Surrogate-model predictions

surrogate HSE06 run on 4H-silicon carbide (P6_3mc), F_C-O_C complex finished: binding energy (F_C^+1 + O_C^0 ⇌ (F_C–O_C)^+1, positive means attraction) = 1.34 eV
ML-predicted HSE06 run on θ-alumina, P_Al-Co_i complex (remark: shallow levels aren't counted) finished: (+4/+3) level relative to the valence band maximum = 1.59 eV
ML-predicted HSE06 run on monoclinic hafnium oxide (P2_1/c), Ca_Hf-Cr_i complex finished: binding energy (Ca_Hf^-2 + Cr_i^+4 ⇌ (Ca_Hf–Cr_i)^+2, positive means attraction) = 2.61 eV